Estimates, from a fitted model

# ML-estimated band gap [eV]; ML-estimated enthalpy of formation [eV/atom]; ML-estimated static dielectric constant; ML-estimated highest zone-centre phonon frequency [cm⁻¹]
SbAsTeS<sub>2</sub>, 1.1, -0.19, 95, 310
La<sub>3</sub>AlTiS<sub>6.58</sub>Se<sub>0.42</sub>, 1.1, -2.10, 17.7, 460
Tl0.29In0.8Sn0.71Se2, 1.2, -0.52, 53, 190
Ce<sub>3</sub>Si<sub>2</sub>S<sub>4.8</sub>Se<sub>3.2</sub>I, 2.4, -1.68, 12.2, 550
InV<sub>4</sub>Se<sub>8</sub>, 0.18, -0.83, 16.6, 320
P0.96As0.04, 0.51, -0.02, 11.9, 510
V<sub>0.9</sub>Cu<sub>3</sub>Te<sub>3</sub>P<sub>0.1</sub>S, 0.71, -0.35, 10.2, 400
Ca<sub>4</sub>TiAs<sub>4</sub>, 1.0, -1.21, 15.3, 330
In<sub>3</sub>Sb<sub>2</sub>Te, 0.30, -0.22, 20.6, 160
Cu2.06Zn1.02Ge0.57Si0.3772Sn0.0328Se4, 1.5, -0.47, 11.2, 390
SrYb<sub>2</sub>Gd<sub>4</sub>S<sub>10</sub>, 1.8, -2.31, 19.8, 340
Ba<sub>2</sub>LaAlTe<sub>4.85</sub>S<sub>0.15</sub>, 1.6, -1.59, 15.4, 320
GdP<sub>2</sub>LaO<sub>8</sub>, 7.5, -3.38, 10.8, 1100
ZnIn<sub>2</sub>Se<sub>2.09</sub>Te<sub>1.91</sub>, 1.6, -0.59, 11.0, 210
Li3Ge7Se20Ga3, 2.5, -0.62, 9.8, 380
InP<sub>0.5</sub>Sb<sub>0.5</sub>, 0.58, -0.23, 15.2, 310
V<sub>0.5</sub>As<sub>1.5</sub>Pb<sub>2</sub>Se<sub>2</sub>O<sub>11</sub>, 3.6, -1.32, 20.7, 960
MgZr<sub>0.38</sub>Ti<sub>0.62</sub>Se<sub>3</sub>, 0.71, -1.37, 39.5, 310
Sr<sub>9</sub>Ca<sub>6</sub>Sn<sub>3</sub>As<sub>2</sub>N<sub>4</sub>, 0.64, -0.91, 21.4, 330
ErBi<sub>2</sub>SClO<sub>3</sub>, 2.1, -1.99, 30.5, 530
AgBi<sub>2</sub>Cl<sub>7</sub>, 2.9, -0.93, 18.4, 280
K2SeF6, 4.8, -2.33, 6.9, 570
K<sub>2</sub>Pd<sub>0.85</sub>Pt<sub>0.15</sub>Br<sub>4</sub>, 1.7, -1.37, 5.5, 260
KZn2BBr1.99Cl0.01O3, 6.0, -1.99, 4.87, 1200